Surrogate-model predictions

ML-r2SCAN+rVV10 run on P4/nmm AcOBr(001) on P42/mnm MgH2(110) finished: work of separation = 0.6 J/m²
ML-r2SCAN+rVV10 run on P63/mmc V2AlC(0001) on R-3m Sb2Te2Se(0001) (remark: this method failed a lab check: work of separation) finished: work of separation = 1.9 J/m²
ML-r2SCAN+rVV10 run on P6/mmm LaCu2(0001) on R-3m YOF(0001) (remark: this method failed a lab check: work of separation) finished: work of separation = 0.7 J/m²
ML-r2SCAN+rVV10 run on Li(110) coating on K2NiF4-structured Sr2TiO4(001) (remark: this method failed a lab check: a work of adhesion's change between two substrates) finished: work of separation = 1 J/m²
ML-r2SCAN+rVV10 run on TiAl(101) coating on rock salt-structured ZrN(001) (remark: this method has passed no lab check, and failed one on pairs that react) finished: work of separation = 2.3 J/m²
ML-r2SCAN+rVV10 run on Sr(10-10)/InN(0001)B (remark: this method failed a lab check: work of separation) finished: work of separation = 2.9 J/m²
ML-r2SCAN+rVV10 run on I-42m Cu2ZnGeS4(001) on F-43m BeSe(110) finished: work of separation = 0.3 J/m²
ML-r2SCAN+rVV10 run on Ru4Si3(001)/HfS2(0001) (remark: this method failed a lab check: work of separation) finished: work of separation = 0.8 J/m²